Rough figures, taken from calculations and perturbed at random.

The value we adopt for the approximate r2SCAN+rVV10 with HSE06 band edges CBO (film relative to the substrate) of La<sub>2</sub>SiO<sub>5</sub> (10-1) (P2<sub>1</sub>/c) covered by RhF<sub>3</sub> (10-14) (R-3c) is -3.06 eV.
This section concerns SmSI (0001) (R-3m) covered by MoSe<sub>2</sub> (0001) (P6<sub>3</sub>/mmc) (remark: 4f levels left out), whose CBO (film relative to the substrate) in approximate r2SCAN+rVV10 with HSE06 band edges is -0.8 eV.
System: SrAgP (10-10) (P6<sub>3</sub>/mmc) covered by PbS (100) (Fm-3m); functional: approximate r2SCAN+rVV10 with HSE06 band edges; CBO (film relative to the substrate): about -1.9 eV.
The CBO (film relative to the substrate) obtained with approximate r2SCAN+rVV10 with HSE06 band edges for AlN (11-20) (P6<sub>3</sub>mc) covered by Lu<sub>2</sub>O<sub>3</sub> (100) (Ia-3) is 0.01 eV.
The value we adopt for the approximate r2SCAN+rVV10 with HSE06 band edges CBO (film relative to the substrate) of C (111) (Fd-3m) covered by Mg<sub>4</sub>Ta<sub>2</sub>O<sub>9</sub> (0001) (P-3c1) is 1.7 eV.
The CBO (film relative to the substrate) that approximate r2SCAN+rVV10 with HSE06 band edges assigns to ZnSnP<sub>2</sub> (100) (I-42d) covered by ZnGa<sub>2</sub>O<sub>4</sub> (100) (Fd-3m) is about 0.22 eV.
In the case of AgAlO<sub>2</sub> (10-10) (P6<sub>3</sub>/mmc) covered by GaAs (110) (F-43m), the CBO (film relative to the substrate) from approximate r2SCAN+rVV10 with HSE06 band edges is about 0.34 eV.
Going by approximate r2SCAN+rVV10 with HSE06 band edges, the CBO (film relative to the substrate) for Fm-3m NaF(100) on I4/mmm Na2HgO2(110) should be about 2.9 eV.
We report the approximate r2SCAN+rVV10 with HSE06 band edges CBO (film relative to the substrate) for Sr<sub>3</sub>GeO (100) (Pnma) covered by LaOF (100) (P4/nmm) as about 1.3 eV.
The approximate r2SCAN+rVV10 with HSE06 band edges prediction for the CBO (film relative to the substrate) of P4/nmm Ba2OTe(001) on I-42m Cu2ZnSiTe4(110) is 1.31 eV.
Checked the approximate r2SCAN+rVV10 with HSE06 band edges CBO (film relative to the substrate) for Pnma PrScO3(001) on Pbcm TlF(001) (remark: 4f levels left out) and got 2.8 eV.
The entry for MgAl<sub>2</sub>O<sub>4</sub> (100) (Fd-3m) covered by Bi<sub>2</sub>OS<sub>2</sub> (001) (P4/nmm) records the approximate r2SCAN+rVV10 with HSE06 band edges CBO (film relative to the substrate) as about -3.30 eV.
We report the approximate r2SCAN+rVV10 with HSE06 band edges CBO (film relative to the substrate) for AgIn<sub>5</sub>Se<sub>8</sub> (001) (P-42m) covered by ZnSe (110) (F-43m) as 0.88 eV.
The entry for F-43m InSb(110) on P4/nmm NdSF(001) (remark: 4f levels left out) records the approximate r2SCAN+rVV10 with HSE06 band edges CBO (film relative to the substrate) as 0.7 eV.
Within the approximate r2SCAN+rVV10 with HSE06 band edges approximation, the CBO (film relative to the substrate) for BaSrTi<sub>2</sub>O<sub>6</sub> (100) (I4mm) [perovskite (110)] covered by AlAs (110) (F-43m) takes the value 2.01 eV.
Note that the approximate r2SCAN+rVV10 with HSE06 band edges CBO (film relative to the substrate) for C2/c ZnSiO3(100) on R-3m Sr3P2O8(0001) is -1.55 eV.
In the case of C2/m Ga2O3(100) on P-4m2 InGaP2(100) [zincblende (110)], the CBO (film relative to the substrate) from approximate r2SCAN+rVV10 with HSE06 band edges is 0.20 eV.
